Estimated by a model fitted to DFT

diamond-cubic Ge (space group Fd-3m), Ag on Ge's site next to As on Ge's site by surrogate HSE (remark: shallow levels aren't counted) → transition level above valence band (0/-1) 0.34 eV